Rough figures, taken from calculations and perturbed at random

Task: estimate the approximate HSE06 result for the Sn_Hf-Ta_Hf pair in m-HfO2.
Answer: E(+1/-1) − E_VBM 3.71 eV

Task: estimate the approximate HSE06 result for the nearest-neighbour configuration of interstitial Cu and a single C atom replacing O in alpha-Al2O3 (R-3c) (remark: C_O–Cu_i(+4) may not be converged; the host may rearrange around C_O–Cu_i(+3); a level of C_O–Cu_i may be missing).
Answer: +4/+3 ionization level above the VBM 2.34 eV

Q: What does approximate HSE06 give for a complex of Sn substituting for Si and C substituting for Si at nearest-neighbour separation in α-quartz SiO2 (remark: the host may rearrange around C_Si–Sn_Si(-1))?
A: The energy of the 0/-1 transition above the valence band top is 6.5 eV.